# Properties predicted by machine learning (not first-principles results)

an ML model of the study of adsorption in HSE06+D4 (starting from r2SCAN's structures) predicts that an Y8CoCu2(101) slab (space group C2/m, no. 12) has an energy of adsorption of sulfur from D4-corrected HSE06 of -3.88 eV.
an ML model of the study of adsorption in HSE06+D4 (starting from r2SCAN's structures) predicts that a MnGa4(101) slab (space group Pnnm, no. 58) has an energy of adsorption of nitrogen from D4-corrected HSE06 of -0.08 eV.
ML-HSE predicts that SrCu2Se2 (space group P-3m1, no. 164) has a predicted E_gap of 1.69 eV.
ML-r²SCAN predicts that Sc4C3O12 (space group P-1, no. 2) has a m_h of 6.7 m_e.
ML-r²SCAN gives amorphous Nb48Hf32La20 oxide (remark: a learned potential made the glass) a DC dielectric constant of 21.5.
an ML model of the study of adsorption in HSE06 (starting from r2SCAN's structures) predicts that a Mg2RuIrP2(101) slab (space group Ibam, no. 72) has a HSE06 adsorption energy of CO of -1.83 eV.
ML-r2SCAN with HSE06's shift predicts that amorphous B92Ca8 oxynitride with 59% N (remark: a learned potential made the glass; this method failed a lab check) has a predicted Tauc-plot optical bandgap of 4.83 eV.
ML-r2SCAN+rVV10 gives Pt(100) [Fm-3m] on top of HgCdO2(11-1) [C2/m], lattice match 2 (remark: this method failed a lab check) an ideal work of separation of 1.73 J m-2.
ML-RPBE predicts that an In8Ni3Ag7TeS15(001) slab (space group Pm, no. 6) has a *OH adsorption energy ΔE from RPBE of 0.46 eV.
ML-r²SCAN predicts that the (Ti_Zr + Zr_Ti) defect complex in Zr4TiBi (space group C2/c, no. 15) (charge: 0) has a formation energy of a pair of neighbouring anti-site defects of 0.29 eV.
ML-r2SCAN+rVV10 with HSE06 band edges predicts that monolayer ZrS2 contacted by Pd(110) (remark: this method failed a lab check) has an electron injection barrier of 0.61 eV.
ML-r2SCAN+rVV10 predicts that Cu(111) on a TiAl-terminated Ti3AlC(001) (antiperovskite structure) substrate (remark: this method failed a lab check) has an ideal work of separation of 3.13 J m-2.